Wherever a method is named below, the value is a machine-learned estimate of what it would give, not a calculation or measurement. Some random noise has been added.

According to ML-estimated r2SCAN, the relaxed work of separation (cost per unit area of detaching the film, with the impurity on the more favourable face) for Mo(110) in contact with zircon-type ScPO4(100) across an interface containing O at an areal density of 7.9 nm^-2 (remark: not checked against measurements) equals 0.63 J/m2.
For the dopant segregation energy (positive if the dopant prefers the semiconductor interior to every interface site) of S substituting for Ge placed at the amorphous SiO2-on-Ge(001) interface (remark: an idealized interface; a learned potential made the glass), ML-estimated r2SCAN yields -1.4 eV.
ML-estimated r2SCAN+rVV10 predicts the work of separation after relaxation for Mo(110) on Pd-ended delafossite-type PdCoO2(0001) with 13.1 H atoms per square nanometre trapped beneath the film (remark: this method has passed no lab check, and failed one on pairs that react) to be 3.84 J/m².
For the segregation energy (final minus initial energy as the dopant leaves the semiconductor interior for the best interface site) for an interstitial Na atom at the interface between Ca5Ge3 and Si(001) (remark: an idealized interface), the ML-estimated r2SCAN value is -1.13 eV.
Next is Sb on the Ge sublattice directly beside Co occupying one Ge site in SiGe, ordered as zinc blende (the real alloy is random) (remark: all defects neutral), where ML-estimated HSE06 puts the binding energy at 1.67 eV.
When substitutional Ge on the In site and the Ni interstitial on neighbouring sites in InP is treated with ML-estimated HSE06, the binding energy (cost of moving the two defects far apart, all species neutral) is 0.2 eV.
Our ML-estimated HSE06 estimate of the pairing energy (isolated neutral defects minus neutral pair, positive if bound) for the Hf-on-Ce substitution and substitutional Se on the O site in adjacent positions in the fluorite CeO2 lattice is about -0.27 eV.
At the ML-estimated r2SCAN+rVV10 level, the interfacial work of separation (both surfaces relaxed, impurity retained by the one that binds it more strongly) for an interface holding 1.3e15 atoms/cm² of S between Au(111) and MnP-type PdSi(111) (remark: this method has passed no lab check, and failed one on pairs that react) is 1.0 J/m2.
Based on ML-estimated r2SCAN, the dopant segregation energy (positive if the dopant prefers the semiconductor interior to every interface site) for an extra W atom between lattice sites at an interface site in the PtGe/Si(111) stack (remark: an idealized interface) is estimated at -2.29 eV.
The ML-estimated r2SCAN minimum segregation energy (interface minus semiconductor interior, at the most favourable site) for an extra Co atom between lattice sites placed at the Mo3Si-on-Si(111) interface (remark: an idealized interface) is -1.7 eV.
In the ML-estimated HSE06 description of a pair of adjacent defects in zinc-blende InP comprising one Li atom in an interstitial position and the Re-on-In substitution (remark: all defects neutral), the pair binding energy is 0.4 eV.
At the ML-estimated r2SCAN level, the segregation energy (dopant energy at the best interface site minus that inside the semiconductor) for the Co interstitial at the buried interface of amorphous La2O3-covered Si(001) (remark: an idealized interface; a learned potential made the glass) is -0.3 eV.
For the Mo adatom with Sb substituting for S as its nearest neighbour in monolayer MoS2 (remark: all defects neutral), the defect-pair binding energy expected from ML-estimated HSE06 is about 1.1 eV.
We report the ML-estimated r2SCAN+rVV10 relaxed adhesion energy (work per area to split the interface, minimized over which surface keeps the impurity) for the interface between Rh(001) and MgGa2O4(001) (spinel structure) containing 0.40 ML of Al (remark: this method failed a lab check: a work of adhesion's change between two substrates) as 2.0 J/m2.
